# Learned estimates of DFT results for possibly hypothetical materials (not simulated directly)

[ML-r2SCAN] Si (111)/ScGa₂ interface, with interfacial Se: interface energy = 0.36 J/m²
[ML-r2SCAN] Mn₃Tc [Cmcm, No. 63]: plasma frequency = 3.01 eV
[ML-HSE06] Sc4HfSi5O18 [Pm]: predicted band gap = 6.44 eV
[ML-r2SCAN] CaCdSiO4 [Pnma], (103) surface: ionization potential = 5.77 eV
[ML-r2SCAN] mercury [Fm3̄m, No. 225], isolated Ta impurity: heat of solution from its element = 1.83 eV
[ML-r2SCAN] RbS₄SiTlZn(010) slab [I222, No. 23]: ionization potential = 5.49 eV
[ML-r2SCAN+rVV10] K4Ga2HgPd4Se3S3 [P-1]: bulk modulus = 29.0 GPa
[ML-r2SCAN] CrLaO₆Y [Cc, No. 9], at a temperature of 300 K: isotopically pure lattice thermal conductivity = 1.79 W/(m K)
[ML-r2SCAN+rVV10 with HSE06 band edges] hexagonal Hf (0001) on top of orthorhombic Ag₃PS₄ (010) (remark: this method failed a lab check): electron barrier = 1.34 eV
[ML-r2SCAN] Ba₃Ge₂N₆Na₄(010) slab [C2/m, No. 12]: ionization potential = 2.02 eV
[ML-r2SCAN] Ba2InTaO6 [Fm-3m]: predicted band gap = 4.75 eV
[ML-r2SCAN+rVV10] 1L-ZrS₃/Pt (110) interface: unrelaxed work of separation = 2.29 J/m²
[ML-DD-RSH-CAM] zirconium tetrafluoride [P2₁/c, No. 14], point defect S_{F} (remark: further charges may be stable): transition level above valence band (0/-1) = 7.52 eV
[ML-r2SCAN] beryllium ferrite [R3̄, No. 148]: static dielectric constant = 9.6
[ML-r2SCAN] AuGeSe₇Tb₃ [P6₃, No. 173]: mean electron effective mass = 0.52 electron masses
[ML-r2SCAN] amorphous SiO₂/HfO₂ stack with an oxide layer whose cations are 75% gadolinium and 25% zirconium (remark: a learned potential made the glass; this method failed a lab check; the HfO2 is largely crystalline): threshold shift = -0.352 V
[ML-r2SCAN with HSE06 band edges] C₁₀H₁₃N₃O₃ [P2₁, No. 4], point defect Liᵢ, at the defect's most favorable μ limit (remark: further charges may be stable): formation energy with Fermi level in mid gap = 1.20 eV
[ML-HSE06 with spin-orbit coupling where it matters, over all directions] Re₃S₁₀Tl₆Zr [P4/nnc, No. 126]: mean electron effective mass = 1.13 electron masses
[ML-r2SCAN] PaCuSi [P63/mmc]: shear modulus = 76 GPa
[ML-r2SCAN] B₄LuNb [P2₁/m, No. 11]: resistivity at 300 K = 13.2 μΩ cm
[ML-r2SCAN+rVV10] As₂CaSn [I4̄2d, No. 122]: mean electron effective mass = 0.189 electron masses
[ML-r2SCAN] Ga₂Ge₃O₁₁Si [P3̄, No. 147] (remark: without LO-TO splitting): highest zone-center phonon frequency = 979 cm⁻¹
[ML-r2SCAN+rVV10] B₂₆Cl₂H₁₈N₂Pd [P1̄, No. 2]: mean electron effective mass = 8.4 electron masses
[ML-r2SCAN+rVV10] amorphous P₀.₇₇N₀.₂₃ (mass density 2.518 g cm⁻³) (remark: a learned potential made the glass): formation energy = -0.10 eV/atom
[ML-r2SCAN and HSE06] Ba₂Sc₂Se₅ [Cmc2₁, No. 36]: electronic permittivity = 6.12
[ML-r2SCAN] TiRhPt4 [C2/m], neutral Rh vacancy, Rh-rich: formation energy = 1.38 eV
[ML-r2SCAN+rVV10] strontium selenogallate [Fddd, No. 70], neutral point defect V_{Se}, under selenium-rich conditions: formation energy = 2.97 eV
[ML-HSE06 with spin–orbit coupling] In₀.₅₆₂₅Al₀.₄₃₇₅P/Ge₀.₉₆₈₇₅Sn₀.₀₃₁₂₅ heterojunction, strained to GaAs (110) (remark: this method failed a lab check): hole barrier from the first layer into the second = -1.32 eV
[ML-r2SCAN] 4H-SiC (0001)/Sc₃RuC₄ interface: interface energy = 1.54 J/m²
[ML-r2SCAN] Mg₃NiO₂₀Zr₈ [I4̄3m, No. 217], paired Mg-on-Zr and Zr-on-Mg antisites, charge: 0: energy to exchange two nearby atoms = 0.62 eV
[ML-r2SCAN] In₄N₅Y [P3m1, No. 156]: plasma frequency = 0.78 eV
[ML-r2SCAN+rVV10 with HSE06 band edges] Fm-3m LiCl(100) on I4/mmm KAgO(211): valence offset (film less substrate) = -2.44 eV